A fitted model's guesses for materials that may not exist (not first-principles results):

## film of cubic HfN(100) on cubic Cu2O(110)
ML-r2SCAN+rVV10 results
remark: this method failed a lab check
work of separation: 2.81 J/m²

## film of tetragonal Cs2HgO2(110) on monoclinic Zn3Mo2O9(001)
ML-r2SCAN+rVV10 results
remark: this method failed a lab check
work of separation: 0.80 J/m²

## film of cubic SrSe(100) on tetragonal Ca4Bi2O(001)
ML-r2SCAN+rVV10 results
remark: this method failed a lab check
work of separation: 0.71 J/m²

## film of monoclinic SrSiO3(10-1) on tetragonal ZrO2(101)
ML-r2SCAN+rVV10 results
remark: this method failed a lab check
work of separation: 1.06 J/m²

## Fm-3m LiF(100) on Fm-3m ZrO2(111)
ML-r2SCAN+rVV10 results
remark: this method failed a lab check
work of separation: 0.50 J/m²

## film of cubic BaS(100) on tetragonal HgCdTe2(100) [zincblende (110)], lattice match 4
ML-r2SCAN+rVV10 results
remark: this method failed a lab check
work of separation: 0.39 J/m²

## film of orthorhombic V2C(010) on orthorhombic Bi2S3(100)
ML-r2SCAN+rVV10 results
remark: this method failed a lab check
work of separation: 2.83 J/m²

## film of hexagonal C(0001) on cubic InP(110)
ML-r2SCAN+rVV10 results
remark: this method failed a lab check
work of separation: 0.23 J/m²

## film of orthorhombic MgNb2O6(100) on orthorhombic Ca3VN3(100)
ML-r2SCAN+rVV10 results
remark: this method failed a lab check
work of separation: 2.06 J/m²

## film of orthorhombic BeAl2O4(100) on TiSi2(010) [Fddd]
ML-r2SCAN+rVV10 results
remark: this method failed a lab check
work of separation: 1.91 J/m²

## film of cubic TiCoSb(100) on hexagonal CuAlO2(10-10), lattice match 2
ML-r2SCAN+rVV10 results
remark: this method failed a lab check
work of separation: 1.21 J/m²

## film of orthorhombic Cu2ZnSiS4(010) on orthorhombic PtSi(101)
ML-r2SCAN+rVV10 results
remark: this method failed a lab check
work of separation: 1.03 J/m²

## film of rhombohedral AlF3(01-12) on cubic Y2Ti2O7(100)
ML-r2SCAN+rVV10 results
remark: this method failed a lab check
work of separation: 1.27 J/m²

## film of cubic OsSi(100) on cubic Ge(110), lattice match 2
ML-r2SCAN+rVV10 results
remark: this method failed a lab check
work of separation: 2.54 J/m²

## film of orthorhombic GdGaO3(001) on monoclinic LaTaO4(100)
ML-r2SCAN+rVV10 results
remark: this method failed a lab check
work of separation: 1.55 J/m²

## film of cubic SnF3(111) on hexagonal NdGa2(10-12)
ML-r2SCAN+rVV10 results
remark: this method failed a lab check
work of separation: 2.30 J/m²